Surrogate-model predictions

compound  system  functional  result
baddeleyite-type HfO2  interstitial Li next to interstitial O  ML-predicted HSE06  binding energy in the neutral charge state 3.19 eV
α-Al2O3  vacancy of Al next to interstitial Cu  ML-predicted HSE06  pair binding energy at total charge 0 4.18 eV
wurtzite GaN  Li_i defect next to a single Li interstitial  ML-HSE06  binding energy, neutral complex from neutral partners -0.29 eV